ML-hybrid DFT (HSE06) gives C1 Cd2 Po1 Rh1 Ru1 (space group No. 157) a predicted bandgap energy of 0.00 eV. ML-hybrid DFT (HSE06) predicts that Ca1 S2 Sr1 (space group No. 166) has a predicted bandgap energy of 3.39 eV. ML-hybrid DFT (HSE06) gives S4 Se14 Sn7 Ti6 (space group No. 187) a predicted bandgap energy of 0.00 eV. ML-HSE06+D3 gives ScCoS3 (space group Cmc21) a predicted bandgap energy of 1.21 eV.